A fitted model's guesses (not calculations).

melt-quenched amorphous Ga29Sb12S59 (at.%) by ML-r2SCAN with HSE06's shift (remark: a learned potential made the glass; this method failed a lab check) => estimated Tauc bandgap E_g 2.1 eV